| Crystal | Space group | Case | Method | Remark | Result |
|---|---|---|---|---|---|
| (100) orthorhombic InZnSm surface | Pnma | - | ML-DFT (r2SCAN) | - | specific surface energy 1.22 J/m^2 |
| triclinic PuCu2AuCl8 | P-1 | - | ML-r2SCAN+U+rVV10 | - | estimated bandgap 0.05 eV |
| hexagonal InCuZr4N2 | P-6m2 | diffusion of interstitial Cu, path: the easiest | ML-r2SCAN on a learned potential's paths | - | diffusion barrier 0.35 eV |
| Al0.5La0.26Si0.2Ta0.04O1.64 glass | - | - | ML-hybrid DFT (HSE06) | a learned potential made the glass | estimated band gap including tail states 5.49 eV |